Estimates, from a fitted model

Columns: ML-estimated band gap energy [eV]; ML-estimated highest optical phonon frequency [cm-1]; ML-estimated formation energy [eV per atom]
Ga4YNaSe8 2.5, 310, -1.08
Cd2Si 0.51, 210, 0.02
AgTl2YSe4 1.0, 200, -0.85
CoScS3 0.78, 380, -1.31
InCuO3 1.6, 640, -1.25
CdGe3Te8Ag2 0.69, 240, -0.18
Cs2NaInBr6 3.5, 210, -1.70
HfCuRbS3 1.6, 340, -1.46
ZrCs2F4Br2 5.0, 520, -3.10
Ba2SmSbS6 1.9, 370, -1.70
Ba0.5Mg0.5Al4Se7 3.4, 430, -1.27
Cu1.81Co0.19O 2.3, 610, -0.64
AgCeKS3 1.9, 320, -1.53
B0.7Ge0.3 1.9, 970, -0.04
Cd0.04In0.95Te0.05As0.96 0.56, 220, -0.27
Al2FeS4 1.9, 510, -1.15
LiB3BiSe6 1.6, 840, -0.39
BaGa2Sn0.3Ge0.7S6 3.2, 440, -1.17
Rb2SnBr0.22Cl5.78 4.2, 320, -1.74
MgSe0.56S0.44 4.6, 290, -1.63
InSmMg2S5 2.6, 380, -1.62
Ge0.23Pb0.77Se 0.33, 82, -0.44
Gd4Nd2Ba2O11 4.7, 630, -3.58
orthorhombic AuLi2CsS3 (Pnma) 2.1, 490, -1.01
LiCsSe 3.2, 330, -1.39
Li4Ca2Mg(CN3)2 4.3, 1900, -0.89
Ba3N2 0.8, 440, -0.67
Hg3Sn3CaSr4Se14 1.9, 260, -1.09
tetragonal SnAg2SrS4 (I-42m) 1.6, 350, -0.86
NiTa2Na3Te11As3 0.53, 250, -0.44
Ba3Gd3Pb6O14 2.7, 560, -2.33
SnNb2S6 1.0, 440, -0.88